According to an ML model of a learned potential, amorphous Ga40Ge3Se57 has a ρ of 4.5 g/cm3.

At the ML model of a learned potential level, melt-quenched amorphous As-S-Si-Ge (34 at.% S, 15 at.% Si and 14 at.% Ge, balance As) shows a ρ of 3.2 g/cm3.

At the ML model of a learned potential level, melt-quenched amorphous S-Si-Ga (14 at.% Si and 12 at.% Ga, balance S) shows a ρ of 2.1 g/cm3.

According to an ML model of a learned potential, amorphous Si51Al37Y12 oxide has a ρ of 2.8 g/cm3.